Predictions of a model fitted to DFT for materials that may not exist (not simulated directly):

In2AlAs3 (space group I-4m2), (001) facet, from the bulk band edges by ML-hybrid DFT (HSE06) -> ionization energy 5.0 eV